Properties predicted by machine learning for materials that may not exist (not calculations):

## GaRh4Co3 [R-3m]
ML-DFT (r2SCAN) results
stiffness coefficient c13: 136 GPa

## GaAuCa [F-43m]
ML-r2SCAN+rVV10 results
constant-volume specific heat capacity at 298 K: 0.234 J/(g K)

## Zn2Y [P6/mmm]
ML-DFT (r2SCAN) results
vibrational free energy at 100 K: 18.4 meV/atom

## MnTi2O5 [Cmcm], (001) surface, from the bulk band edges
ML-r2SCAN+U results
CBM depth below vacuum: 3.16 eV